According to ML-r2SCAN, Sc<sub>2</sub>MgPd<sub>2</sub> (space group P4/mbm) has a N(E<sub>F</sub>) of 0.79 per eV per atom.